Surrogate-model predictions

wurtzite ZnO, nearest-neighbour pair of substitutional La on the Zn site and the C_O substitutional defect
functional: surrogate HSE06
remark: shallow levels aren't counted
transition level below conduction band (+5/+4): 2.42 eV

HfSiO4 (I41/amd), Ba on Si's site next to Zr on Si's site
functional: ML-estimated HSE06
complex binding energy for total charge +2: 0.42 eV

beta-Si3N4 (P63/m), substitutional O on the N site next to a single Zn atom replacing Si
functional: ML-estimated HSE06
remark: shallow levels aren't counted
(0/-1) level measured from the valence band maximum: 0.66 eV

4H-SiC (P63mc), vanadium (V, which isn't a vacancy) on C's site next to vanadium (V, which isn't a vacancy) on Si's site
functional: ML-HSE06
binding energy (positive if they attract) (between neutral defects): 1.58 eV

HfZrO4 (Pc), substitutional W on the Hf site directly beside one Zn atom in place of a host Zr atom, an ordered alloy
functional: estimated HSE06
binding energy (attraction positive) for W_Hf(+2) + Zn_Zr(-1) → W_Hf–Zn_Zr(+1): 0.74 eV

monoclinic HfO2 (P21/c), Ba in place of one Hf atom next to a N interstitial
functional: ML-predicted HSE06
remark: shallow levels aren't counted
+3/+1 level relative to the VBM: 0.85 eV

zinc-blende GaAs (F-43m), Be_Ga-Te_As pair
functional: estimated HSE06
complex binding energy, Be_Ga(-1) + Te_As(+1) → Be_Ga–Te_As(0): 0.48 eV

fluorite CaF2, Sr_Ca substitutional defect paired with a single Ta atom replacing Ca at nearest-neighbour distance
functional: estimated HSE06
defect-pair binding energy for Sr_Ca(0) + Ta_Ca(+3) → Sr_Ca–Ta_Ca(+3): 0.21 eV

rutile SnO2, Te_O-Cu_i complex
functional: ML-HSE06
pair binding energy at total charge +2: 0.49 eV

TiO2 (I41/amd), molybdenum migration by the vacancy mechanism, anatase, on Ti's site, paired with a vacancy of Ti, charge -2
functional: ML-HSE06
activation energy for migration: 2.73 eV

rock-salt MgO, complex of B occupying one Mg site and the F interstitial at nearest-neighbour separation
functional: surrogate HSE06
binding energy (attraction positive) for B_Mg(+1) + F_i(0) → B_Mg–F_i(+1): 1.24 eV

bixbyite In2O3, vacancy on the In sublattice directly beside Ga substituting for In
functional: estimated HSE06
remark: shallow levels aren't counted
+1/0 thermodynamic level (from VBM): 0.94 eV

hexagonal La2O3, complex of gallium at a lanthanum site and tungsten at a lanthanum site
functional: ML-HSE06
binding energy in the neutral charge state: 0.32 eV

diamond cubic Si (Fd-3m), one Ni atom in an interstitial position and one Mn atom in an interstitial position on neighbouring sites
functional: estimated HSE06
binding energy (positive if they attract) (Mn_i(0) + Ni_i(0) → Mn_i–Ni_i(0)): 0.34 eV

cubic ZnTe, first-neighbour pair formed by Ag at a site normally held by Zn and one C atom in place of a host Te atom
functional: ML-estimated HSE06
remark: shallow levels aren't counted
-2/-3 ionization level above the VBM: 1.13 eV

alpha-SnO, complex of substitutional C on the O site and Be substituting for Sn at nearest-neighbour separation
functional: ML-HSE06
remark: shallow levels aren't counted
transition level above valence band (+4/+3): 0.14 eV